ML estimates for real and hypothetical materials

We ran ML-r2SCAN+U on CoFeInLiF9 (space group P-31c) and found that its electron effective mass in the ab plane is 34 m_e. When K4Tc2OBr10 (space group I4/mmm) is calculated with ML-r2SCAN+rVV10, the electron effective mass in the ab plane is 12.8 m_e. When V2Bi3BW4O23 (space group P6_3) is calculated with ML-r2SCAN, the electron effective mass in the ab plane is 6.5 m_e. We ran ML-r2SCAN+rVV10 on Mg2BeCl6 (space group P-31m) and found that its electron effective mass in the ab plane is 0.47 m_e. We ran ML-r2SCAN on Y3Se4O12F (space group P6_3mc) and found that its electron effective mass in the ab plane is 6.2 m_e. When Ga2AlAs3 (space group I-4m2) is calculated with ML-r2SCAN+rVV10, the electron effective mass in the ab plane is 0.106 m_e. When Zn2PbK2F8 (space group R-3m) is calculated with ML-r2SCAN, the electron effective mass in the ab plane is 0.79 m_e. We ran ML-r2SCAN on LaSeCl (space group P4/nmm) and found that its electron effective mass in the ab plane is 0.44 m_e. We ran ML-r2SCAN on AgBiAsF (space group P4/nmm) and found that its electron effective mass in the ab plane is 0.157 m_e. We ran ML-r2SCAN on Sn2Zn2CaO7 (space group I4/mmm) and found that its electron effective mass in the ab plane is 0.260 m_e. When CaLaF5 (space group P-4m2) is calculated with ML-r2SCAN, the electron effective mass in the ab plane is 30 m_e. When CeBaF6 (space group R-3m) is calculated with ML-r2SCAN, the electron effective mass in the ab plane is 47 m_e. When TlRb4Cl5 (space group I4/m) is calculated with ML-r2SCAN+rVV10, the electron effective mass in the ab plane is 1.63 m_e. When Na2LaAlS4 (space group I-4) is calculated with ML-r2SCAN+rVV10, the electron effective mass in the ab plane is 1.52 m_e. When VCa2O4 (space group I4/mmm) is calculated with ML-r2SCAN+U, the electron effective mass in the ab plane is 2.19 m_e. When Ca8As3PBr4 (space group R-3m) is calculated with ML-r2SCAN+rVV10, the electron effective mass in the ab plane is 0.54 m_e.